* a-Li–Si–Zr–O–N (21.8 at.% Li, 20.4 at.% Si, 6.3 at.% Zr, 25.7 at.% O and 25.7 at.% N): ML-r2SCAN+rVV10 (remark: a learned potential made the glass) energy of formation ΔEf -2.0 eV atom⁻¹
* amorphous Al53Co26P21: ML-r2SCAN (remark: a learned potential made the glass) energy of formation ΔEf -0.3 eV atom⁻¹
* a-InAsTe (atomic ratio In:As:Te = 4:76:20): ML-r2SCAN+rVV10 (remark: a learned potential made the glass) energy of formation ΔEf 0.1 eV atom⁻¹
* amorphous Si40B34Ti26 oxide: ML-r2SCAN+rVV10 (remark: a learned potential made the glass) energy of formation ΔEf -2.9 eV atom⁻¹
* amorphous Zr95La5 oxide: ML-r2SCAN+rVV10 (remark: a learned potential made the glass) energy of formation ΔEf -3.7 eV atom⁻¹
* a-Si–Ca–O–N (22.5 at.% Si, 20 at.% Ca, 42.6 at.% O and 15 at.% N): ML-r2SCAN+rVV10 (remark: a learned potential made the glass) energy of formation ΔEf -2.7 eV atom⁻¹
* amorphous In51Zn35Ti14 oxide: ML-r2SCAN+rVV10 (remark: a learned potential made the glass) energy of formation ΔEf -2.0 eV atom⁻¹
* amorphous Sc95Ga5 oxynitride with 28% N: ML-r2SCAN+rVV10 (remark: a learned potential made the glass) energy of formation ΔEf -3.1 eV atom⁻¹
* amorphous Sn70In22Ga8 oxide: ML-r2SCAN+rVV10 (remark: a learned potential made the glass) energy of formation ΔEf -1.8 eV atom⁻¹
* amorphous FeMoB alloy (atomic ratio Fe:Mo:B = 73:13:14): ML-r2SCAN (remark: a learned potential made the glass) energy of formation ΔEf 0.1 eV atom⁻¹
* melt-quenched amorphous Co₈₈P₄B₈: ML-r2SCAN (remark: a learned potential made the glass) energy of formation ΔEf 0.1 eV atom⁻¹
* a-Hf–La–O–N (26.2 at.% Hf, 12.9 at.% La, 39.6 at.% O and 21.3 at.% N): ML-r2SCAN+rVV10 (remark: a learned potential made the glass) energy of formation ΔEf -3.0 eV atom⁻¹